Predictions of a model fitted to DFT for known or invented materials:

We ran ML-r²SCAN+rVV10 on a Na(111) [Im-3m]/BaMg2Bi2(10-11) [P-3m1] junction (remark: this method failed a lab check) and found that its separation work is 0.52 J/m2.

We ran ML-r²SCAN+rVV10 on the (11-20) rhombohedral KTl2SbBr6 surface in R3 and found that its valence band maximum below the vacuum level is 6.18 eV.

We ran ML-DFT-r2SCAN on orthorhombic Co3GePd3Pt17 in Pmm2 and found that its Drude plasma frequency is 4.00 eV.

We ran ML-DFT-r2SCAN on orthorhombic HfPo2Te3 in Cmcm and found that its Drude plasma frequency is 2.20 eV.

We ran an ML model of a dielectric-dependent hybrid + SOC on the interface of Ca0.5Pb0.5Zr0.75Ti0.25O3 with SrHf0.5Sn0.5O3, strained to BaHf0.75Ti0.25O3 (001) (remark: this method failed a lab check) and found that its conduction band lineup (second layer measured from the first layer) is 1.76 eV.

When the (11-20) surface of Al3AsSe3 in R3m is calculated with ML-r²SCAN+rVV10, the valence band maximum below the vacuum level is 5.88 eV.

We ran ML-DFT-HSE06 on the (010) surface of BaSr2Er3Cu3O9 in Cc (from the bulk band edges) (remark: 4f levels left out) and found that its valence band maximum below the vacuum level is 4.28 eV.

We ran ML-DFT-HSE06 on glassy Si–Ta–Sr–O–N (19.1 at.% Si, 9.2 at.% Ta, 7.1 at.% Sr, 56.8 at.% O and 7.7 at.% N) (remark: a learned potential made the glass) and found that its estimated energy gap including band tails is 4.23 eV.

When CoP on diamond(111) is calculated with ML-r²SCAN with HSE06 band edges (remark: this method failed a lab check), the Schottky barrier Φn is 4.35 eV.

When non-crystalline WSiP (atomic ratio W:Si:P = 71:10:19) is calculated with ML-DFT-r2SCAN (remark: a learned potential made the glass; the modulus is about 15% above a fully relaxed glass's), the elastic modulus (E) is 223 GPa.

When bilayer Nb2S is calculated with ML-r²SCAN+rVV10 (remark: this method failed a lab check), the interfacial work of separation is 0.554 J/m2.

We ran ML-r²SCAN+U+rVV10 on triclinic C8H18Ti2O12Se2Rh2 in P-1 and found that its formation energy is -0.86 eV atom⁻¹.

We ran ML-r²SCAN+rVV10 on a SiO2(101) [P4_12_12]/SiS2(101) [I-42d] junction (remark: this method failed a lab check) and found that its separation work is 1.80 J/m2.

When monoclinic Li2Ge6Bi2Te5Se5 in Pc is calculated with ML-r²SCAN+rVV10, the hole effective mass is 0.41 m_e.

When glassy AgGaSiS (atomic ratio Ag:Ga:Si:S = 21:21:10:48) is calculated with ML-r²SCAN+rVV10 (remark: a learned potential made the glass), the density is 4.38 g/cm^3.

We ran ML-r²SCAN+rVV10 on rhombohedral HgAlSbSe in R3m and found that its formation energy is -0.32 eV atom⁻¹.

When amorphous Si44Se24Te32 is calculated with ML-r²SCAN with HSE06's shift (remark: a learned potential made the glass; this method failed a lab check), the estimated Tauc band gap is 1.53 eV.

We ran ML-DFT-r2SCAN on As and Cu on each other's sites in CuAsTe in Pnma (charge: 0) and found that its total energy change on exchanging the positions of two nearby atoms is 1.48 eV.

When trigonal RhSe in P-3m1 is calculated with ML-DFT-PBEsol, the estimated VBM–CBM gap is 0.00 eV.

When Rh(001) on a VB(111) (CrB type) substrate is calculated with ML-r²SCAN+rVV10 (remark: this method failed a lab check), the ideal work of separation (W_sep) is 5.50 J/m2.

We ran ML-r²SCAN with hybrid band edges on the a-Lu0.6Mg0.4O1.3/ML WS2 interface (remark: a learned potential made the glass; this method failed a lab check) and found that its ΔEc (insulator minus the semiconductor) is 2.84 eV.

We ran ML-HSE06 + SOC on the interface of In0.75Ga0.25As with In0.375Al0.625As0.6875Sb0.3125, strained to InP (001) (remark: this method failed a lab check) and found that its conduction band lineup (second layer measured from the first layer) is 0.92 eV.

When tetragonal ZrWCo2 in I4/mmm is calculated with ML-DFT-r2SCAN, the estimated VBM–CBM gap is 0.00 eV.

We ran ML-r²SCAN+rVV10 with HSE06 band edges on Ir(111) on YPO4(100) (zircon structure) and found that its Schottky barrier Φn is 4.24 eV.